A fitted model's guesses for materials that may not exist (not first-principles results).

strontium gold antimonide SrAu4Sb (F-43m), (110) slab
functional: ML-RPBE
DFT-RPBE OH adsorption energy: -0.22 eV

intermetallic Ni4Pt15Cu (001) surface (P4/mmm)
functional: ML-RPBE
RPBE ΔE_ads(*H): -0.30 eV

La2PS (Pmmn), (111) surface
functional: ML-DFT-r2SCAN
ΔE_F* (r2SCAN): -2.59 eV

intermetallic Ni2Ir (010) surface (Cmcm)
functional: ML-DFT-r2SCAN
ΔE_H* (r2SCAN): -0.67 eV

CuZn (C2/m), (010) surface
functional: an ML model of the study of adsorption in HSE06 (starting from r²SCAN+rVV10's structures)
E_ads of CO (HSE06): -0.49 eV

Y2Er2Si5Ge5Pt6 (001) surface (Pmmm)
functional: an ML model of the study of adsorption in HSE06 (starting from r²SCAN+rVV10's structures)
E_ads of CO (HSE06): -0.73 eV

barium magnesium phosphide Ba2MgP2 (Ibam), (211) slab
functional: ML-DFT-r2SCAN
r²SCAN adsorption energy of CO: -0.69 eV

calcium thallium bismuth antimonide Ca6Tl2Bi3Sb3 (C2), (100) slab
functional: ML-DFT-r2SCAN
ΔE_H* (r2SCAN): 0.16 eV

intermetallic YMgPt4Ga2 (10-14) surface (R-3m)
functional: ML-DFT-r2SCAN
ΔE_F* (r2SCAN): -1.74 eV

LiPr4AgO8 (Cmmm), (010) surface
functional: ML-BEEF-vdW, on RPBE's structures
CO adsorption energy (BEEF-vdW): -0.70 eV

intermetallic Rh2Pd6AlIn7 (100) surface (Fd-3m)
functional: ML-RPBE
RPBE ΔE_ads(*H): -0.11 eV

intermetallic GaRuLa2 (110) surface (Fm-3m)
functional: an ML model of the study of adsorption in HSE06+D4 (starting from r²SCAN's structures)
H adsorption energy (HSE06+D4): -0.98 eV

Ag2H3C6O4SI (P21/c), (100) surface
functional: an ML model of the study of adsorption in HSE06 (starting from r²SCAN+rVV10's structures)
E_ads of CO (HSE06): -0.11 eV

magnesium hafnium nitride Mg4Hf3N6 (R-3m), (10-17) slab
functional: ML-RPBE
DFT-RPBE CO adsorption energy: -1.14 eV

intermetallic Nb5Co4 (110) surface (I4/mmm)
functional: an ML model of the study of adsorption in HSE06 (starting from r²SCAN's structures)
HSE06 adsorption energy of O: -2.42 eV

zirconium tin oxide ZrSn3O8 (Pmn2_1), (110) slab
functional: an ML model of the study of adsorption in HSE06+D4 (starting from r²SCAN+rVV10's structures)
S adsorption energy (HSE06+D4): 0.45 eV